Compound & Space group & Functional & Interband ε2 (0.5 eV) \\
\hline
Hf$_3$Zn$_{10}$Ge$_6$Pd$_5$ & Cmmm, #65 & ML-r2SCAN & 60 \\
MgCu3SnPd4 & I-4m2 & ML-r2SCAN & 60 \\
CrFe$_3$Sb$_4$ & I222, #23 & ML-r2SCAN & 48 \\
Mo4NSe5 & C2/m & ML-r2SCAN & 10.2 \\
LaAl$_3$Sn$_7$Ru$_2$ & C2/m, #12 & ML-r2SCAN & 40.5 \\
Ta4W9AuC9 & P63/mmc & ML-r2SCAN & 61 \\
Ga$_2$Pd$_8$RuAu & C2/m, #12 & ML-r2SCAN & 108 \\
YHf$_2$VCo$_{12}$ & P4/mmm, #123 & ML-r2SCAN & 49 \\
Mg$_3$Al$_3$B$_{10}$O & R3m, #160 & ML-r2SCAN & 19.6 \\
Hf$_3$Ni$_2$Ti & Cmmm, #65 & ML-r2SCAN & 81 \\
LaMg4V2 & Im-3m & ML-r2SCAN & 46 \\
YCoB & P4/nmm, #129 & ML-r2SCAN & 25.9 \\